Rough figures, taken from calculations and perturbed at random

Co_i migration in monoclinic Ga1 In1 O4 Zn1 (#10) (ordered crystalline, charge state +2, unpaired electrons: 3) was studied in approximate DFT-r2SCAN, where its migration barrier along [0 1 0] equals 0.42 eV. Within approximate DFT-HSE06, vacancy-assisted diffusion of substitutional Ge on In sites in cubic In2 O3 (#206) (bixbyite, charge state -2) is found to have an Em (3D) of 1.89 eV. Vacancy-assisted diffusion of substitutional N on As sites in As1 Ga1 (charge state -1) was studied in approximate DFT-HSE06 (remark: The lowest form's or the saddle's largest moves, in the smaller cell and then in HSE06, add up to over 0.8 Å, so HSE06's value is less sure), where its Em (3D) equals 2.28 eV. Ru_i migration in tetragonal ordered In0.5Ga0.5As (#115) (ordered zinc-blende, charge state +1, unpaired electrons: 1) was studied in approximate DFT-HSE06 (remark: The search reached its limit of time before it had tried every likely hop, so a lower path is likelier than usual), where its barrier to migration along the (0 0 1) plane equals 0.48 eV. Ni_i migration in Ga1 N1 (charge state 0) was studied in approximate DFT-r2SCAN, where its barrier to migration along the (0 0 1) plane equals 1.28 eV. Within approximate DFT-r2SCAN, La_i migration in orthorhombic Hf1 O2 (#29) (polar orthorhombic, charge state +3) (remark: In r2SCAN a form with the displaced host atom further from the guest, or the host further rearranged, lies up to 0.3 eV below the lowest compact form; The r2SCAN search in 96 sites also met a path whose top is at only about 2.9 eV) is found to have a migration barrier along [0 0 1] of 3.57 eV. Pt_i migration in cubic B1 N1 (#216) (zinc-blende, charge state 0) was studied in approximate DFT-r2SCAN, where its Em (3D) equals 4.68 eV. S migration by the interstitial mechanism in Y2O3 (Ia-3) (bixbyite, charge -2) was studied in approximate DFT-r2SCAN (remark: In r2SCAN a form with the displaced host atom further from the guest, or the host further rearranged, lies up to 1.1 eV below the lowest compact form), where its Em (3D) equals 1.44 eV. Vacancy-assisted diffusion of substitutional Ni on Cu sites in Cu was studied in approximate DFT-r2SCAN, where its Em (3D) equals 1.67 eV. Vacancy-assisted diffusion of substitutional In on Pt sites in Pt was studied in approximate DFT-r2SCAN, where its Em (3D) equals 1.24 eV. Within approximate DFT-HSE06, H_i migration in cubic Ca1 F2 (#225) (fluorite-type, charge state -1) is found to have an Em (3D) of 0.21 eV. N_i migration in tetragonal O4 Si1 Zr1 (#141) (zircon-type, charge state -3) was studied in approximate DFT-r2SCAN, where its Em (3D) equals 1.48 eV. Within approximate DFT-r2SCAN, vacancy-assisted diffusion of substitutional N on Si sites in Si (charge state -1, unpaired electrons: 2) is found to have an Em (3D) of 3.35 eV. C migration by the vacancy mechanism in Al2O3 (R-3c) (corundum, on O's site, paired with a vacancy of O, charge 0) was studied in approximate DFT-r2SCAN, where its Em (3D) equals 3.05 eV. Ca_i migration in monoclinic O2 Zr1 (#14) (monoclinic, charge state +2) was studied in approximate DFT-r2SCAN, where its barrier to migration along the (-1 0 2) plane equals 2.13 eV. Vacancy-assisted diffusion of substitutional Y on B sites in cubic As1 B1 (#216) (zinc-blende, charge state -3) was studied in approximate DFT-r2SCAN (remark: In r2SCAN the search met a form with two or more host atoms on other elements' sites, 1.8 eV under the path's top), where its Em (3D) equals 3.15 eV. As migration by the interstitial mechanism in SiO2 (P3221) (α-quartz, charge -1) was studied in approximate DFT-r2SCAN, where its migration barrier along [0 0 1] equals 0.74 eV. N migration by the vacancy mechanism in InP (F-43m) (zinc-blende, on P's site, paired with a vacancy of P, charge +1) was studied in approximate DFT-r2SCAN, where its Em (3D) equals 2.41 eV. Within approximate DFT-HSE06, W_i migration in Ge (charge state 0) (remark: At the highest saddle the closed shell isn't the lowest electronic state; If the spin changes on the way, to 2 unpaired electrons, the barrier in r2SCAN in the smaller cell could be as low as 0.76 eV; If the spin changes on the way, to 4 unpaired electrons, the barrier in r2SCAN in the smaller cell could be as low as 0.84 eV) is found to have an Em (3D) of 0.98 eV. Within approximate DFT-HSE06, As migration by the interstitial mechanism in SiC (F-43m) (3C, charge +1, unpaired electrons: 2) (remark: If the spin changes on the way, to 0 unpaired electrons, the barrier in r2SCAN could be as low as 3.18 eV; If the spin changes on the way, to 0 unpaired electrons, the barrier in HSE06 could be as low as 3.10 eV) is found to have an Em (3D) of 3.4 eV. Within approximate DFT-HSE06, B migration by the interstitial mechanism in AlAs (F-43m) (zinc-blende, charge -1) is found to have an Em (3D) of 0.21 eV. Au_i migration in Se1 Zn1 (charge state +1) was studied in approximate DFT-r2SCAN, where its Em (3D) equals 0.13 eV. Within approximate DFT-r2SCAN, Cr_i migration in Al1 N1 (charge state +3, unpaired electrons: 3) is found to have a barrier to migration along the (0 0 1) plane of 2.42 eV. B_i migration in trigonal Ge1 O2 (#152) (α-quartz, charge state +1) was studied in approximate DFT-r2SCAN, where its Em (3D) equals 2.98 eV.